Estimated by a model fitted to DFT

{"compound": "bulk 2H-MoS2", "system": "nearest-neighbour configuration of one As atom in place of a host Mo atom and substitutional Re on the Mo site", "method": "surrogate HSE06", "binding energy, neutral complex from neutral partners [eV]": 1.14}